ML estimates for materials that may not exist (not simulated directly).

We ran ML-DFT (r2SCAN) on monoclinic Co26 Pd6 Ra1 Sn1 (P2/c, No. 13) and found that its room-temperature resistivity is 15.8 μΩ-cm.
When a (001)-oriented monoclinic K2 Ni1 O6 Pd2 surface (C2/m, No. 12) is calculated with an ML model of the study of adsorption in HSE06+D4 (starting from r2SCAN's structures), the adsorption energy ΔE_S calculated with HSE06+D4 is -0.22 eV.
We ran ML-r2SCANh on Li7Hf15Be4N25 (P-3m1) and found that its predicted E_gap is 1.71 eV.
We ran ML-r2SCAN+rVV10 on a BaSrTi2O6 (110) [I4mm] [perovskite (100)]/CaB2O4 (001) [Pbcn] stack (remark: this method failed a lab check) and found that its work of separation W_sep is 1.01 J/m^2.
When In2WO6 (P212121) is calculated with ML-DFT (r2SCAN), the shear modulus is 64 GPa.
When the Pt–Ga exchange defect in cubic Ga1 O8 Pt6 (Fm-3m, No. 225) (charge: 0) is calculated with ML-DFT (r2SCAN), the antisite pair formation energy (nearby sites) is 1.99 eV.
When the Pd (111)/Pd2Si (11−21) interface is calculated with ML-r2SCAN+rVV10 (remark: this method failed a lab check), the work of separation W_sep is 3.64 J/m^2.
We ran ML-DFT (r2SCAN) on cubic Ba2 O6 Sb1 Sm1 (Fm-3m, No. 225) and found that its average lattice thermal conductivity κ_L at 300 K without isotope scattering (Boltzmann transport equation, r2SCAN) is 3.09 W/(m·K).
When a substitutional Al impurity at the Sn site (Al_{Sn}) in tetragonal O10 Ra4 Sn3 (I4/mmm, No. 139) (at the allowed chemical potentials that minimize its formation energy) is calculated with ML-r2SCAN with HSE06 band edges (remark: further charges may be stable), the defect formation energy at mid-gap is 1.59 eV.
When a substitutional C impurity at the Sb site (C_{Sb}) in tetragonal ordered AlSb0.5As0.5 (I-42d, No. 122) is calculated with ML-hybrid DFT (HSE06) (remark: further charges may be stable), the E(-/0) - E_VBM is 0.03 eV.
We ran ML-r2SCAN+U+rVV10 on CdMn3O7·3H2O (R-3) (remark: without LO-TO splitting) and found that its highest-frequency Γ mode without LO–TO splitting is 3489 cm^-1.
When a substitutional P impurity at the S site (P_{S}) in orthorhombic Pd1 S3 Si1 (Pbam, No. 55) (at the allowed chemical potentials that minimize its formation energy) is calculated with ML-r2SCAN+rVV10 with HSE06 band edges (remark: further charges may be stable), the defect formation energy at mid-gap is 1.56 eV.
When non-crystalline SiO2-B2O3-SrO-TiO2 (18.8 mol% SrO, 10.5 mol% B2O3 and 6.6 mol% TiO2, balance SiO2) is calculated with ML-DFT (r2SCAN) (remark: a learned potential made the glass), the static k value is 6.05.
We ran ML-DFT (r2SCAN) on the (0001) surface of V5Ge3 (P63/mcm) and found that its surface energy σ is 1.67 J/m^2.
When rhombohedral Hf1 Na1 Se2 (R-3m, No. 166) is calculated with ML-DFT (r2SCAN), the ħω_p is 3.76 eV.
We ran ML-hybrid DFT (HSE06) on Pb2HfO6 (Fm-3m) and found that its predicted E_gap is 1.46 eV.
We ran ML-DFT (r2SCAN) on non-crystalline Y2O3/Ta2O5-doped TiO2 (13.7 mol% Y2O3 and 10.6 mol% Ta2O5) (remark: a learned potential made the glass) and found that its static k value is 25.9.
We ran ML-DFT (r2SCAN) on monoclinic Fe1 P4 Ru1 (P2/m, No. 10) (remark: without LO-TO splitting) and found that its highest-frequency Γ mode without LO–TO splitting is 497 cm^-1.
When the (011) surface of Sc2SSe2 (Immm) is calculated with ML-DFT (r2SCAN), the IP is 6.06 eV.
When 4H-SiC covered by a-Si0.7Zn0.3O1.7 is calculated with ML-r2SCAN with hybrid band edges (remark: a learned potential made the glass; this method failed a lab check), the conduction band offset (Si0.7Zn0.3O1.7 minus 4H-SiC) is 1.42 eV.
We ran ML-r2SCAN+rVV10 on MgAl3NOF12 (C2) (at 300 K) and found that its phonon thermal conductivity of the isotopically pure crystal is 4.9 W/(m·K).
When non-crystalline Ge8In9Se83 is calculated with ML-r2SCAN+rVV10 (remark: a learned potential made the glass), the density is 4.52 g/cm^3.
We ran ML-DFT (r2SCAN) on a-HfO2 with a largely disordered LaRu metal gate (remark: a learned potential made the glass; this method failed a lab check) and found that its metal gate effective work function is 3.37 eV.
When tetragonal ordered FeZr0.5Ti0.5O3 (I4mm, No. 107) is calculated with ML-hybrid DFT (HSE06), the formation energy per atom is -2.60 eV/atom.
When a (30-32)-oriented hexagonal Pd2 Sb1 surface (P-62m, No. 189) is calculated with ML-DFT (r2SCAN), the work function Φ is 4.63 eV.
When NbSn2 on β-Ga2O3 (100) is calculated with ML-r2SCAN with HSE06 band edges (remark: this method failed a lab check), the barrier height Φ_Bn is 0.70 eV.
When cubic Co4 Cu3 O12 Sm1 (Im-3, No. 204) is calculated with ML-r2SCAN+U, the electron effective mass m* is 2.33 m0.
We ran ML-r2SCAN+rVV10 on a (123)-oriented orthorhombic ordered In1.5Ga4.5Pd surface (Immm, No. 71) and found that its work function Φ is 4.31 eV.
When trigonal Ca1 O6 Sn1 Te1 (P312, No. 149) is calculated with ML-hybrid DFT (HSE06), the predicted E_gap is 4.63 eV.
We ran ML-r2SCAN+rVV10 with HSE06 band edges on Cu2GeS3 (010) [Cc] covered by TiTc (100) [Pm-3m] (remark: this method failed a lab check) and found that its barrier height Φ_Bn is 0.37 eV.
When non-crystalline In0.46Sn0.44Zn0.1O1.67 is calculated with ML-r2SCAN+rVV10 (remark: a learned potential made the glass), the density is 6.68 g/cm^3.
When a neutral Ge vacancy in Ni5Ge3 (P63/mcm) (Ge-rich) is calculated with ML-DFT (r2SCAN), the formation energy is 0.98 eV.